Surrogate-model predictions

I-43d Cu15Si4(100) on Cmmm Ta5B6(010) was studied in surrogate r²SCAN+rVV10, where its ideal work of separation (W_sep) equals 4.36 J/m². orthorhombic Y4C5 (010)/hexagonal LaGa2 (0001) was studied in surrogate r²SCAN+rVV10, where its ideal work of separation (W_sep) equals 2.63 J/m².